Surrogate-model predictions

ML-predicted r2SCAN+rVV10 predicts that V(110) on top of Ta2C(0001) (remark: this method has passed no lab check, and failed one on pairs that react) has an interfacial cleavage energy of 5.5 J m⁻².

ML-predicted r2SCAN+rVV10 gives YZn(100) on top of IrO2(110) a work of separation (WoS) of 5.7 J m⁻².

ML-predicted r2SCAN+rVV10 predicts that NaRhO2(10-14) on top of Cs2P3(001) has a work of separation (WoS) of 0.3 J m⁻².

ML-predicted r2SCAN+rVV10 predicts that YGe(010) on top of Na(110) has a work of separation (WoS) of 0.9 J m⁻².

ML-predicted r2SCAN+rVV10 predicts that YMg(111) on top of K3P(0001) (remark: this method failed a lab check: work of separation) has a work of separation (WoS) of 1.2 J m⁻².

ML-predicted r2SCAN+rVV10 gives Pbcn Mo2C(101) on Fm-3m Au(100) a work of separation (WoS) of 3.2 J m⁻².

ML-predicted r2SCAN+rVV10 predicts that Ir(001) on top of YSi(111) (remark: this method has passed no lab check, and failed one on pairs that react) has an interfacial cleavage energy of 4.5 J m⁻².

ML-predicted r2SCAN+rVV10 predicts that V(110) on top of LiF(001) (remark: this method failed a lab check: a work of adhesion's change between two substrates) has an interfacial cleavage energy of 0.3 J m⁻².

ML-predicted r2SCAN+rVV10 gives SrCuAs(10-10) on top of AgGaSe2(101) a work of separation (WoS) of 0.7 J m⁻².

ML-predicted r2SCAN+rVV10 gives Al(001) on top of LaOCl(001) (remark: this method failed a lab check: a work of adhesion's change between two substrates) an interfacial cleavage energy of 0.3 J m⁻².

ML-predicted r2SCAN+rVV10 gives Ta3S2(010) on top of TiW(110) [bcc (110)] a work of separation (WoS) of 2.5 J m⁻².

ML-predicted r2SCAN+rVV10 gives ZrTe3(001) on top of Sn(101) a work of separation (WoS) of 0.6 J m⁻².

ML-predicted r2SCAN+rVV10 gives InOF(101) on top of cubic CuI(110) a work of separation (WoS) of 0.4 J m⁻².

ML-predicted r2SCAN+rVV10 predicts that PdCoO2(01-12) on top of Ni3N(10-11) has a work of separation (WoS) of 2.6 J m⁻².

ML-predicted r2SCAN+rVV10 predicts that Pnma PtGe(011) on I4/mcm V5Si3(110) has a work of separation (WoS) of 3.5 J m⁻².

ML-predicted r2SCAN+rVV10 gives TiGa3(101) on top of LuRh2(111) a work of separation (WoS) of 4 J m⁻².